# Estimates from a network trained on simulations for known or invented materials (not first-principles results)

When Zn₆AgCo in Pmm2 is calculated with ML-r2SCAN, the rms electron group velocity at E_F is 5.93 ×10⁵ m/s.
When TiSr₂S₈O₂₈ in P2₁/c is calculated with ML-r2SCAN, the gap to the next-higher conduction band is 0.00 eV.
When C₂₄H₂₈N₄P₁₄ in P1 is calculated with ML-r²SCAN+rVV10 shifted to the HSE06 gap, the index of refraction n for 589 nm light is 2.22.
When WRu₂Ir₂V in Cmce is calculated with ML-r2SCAN, the visible light transmittance of a 10 nm film is 8.8 %.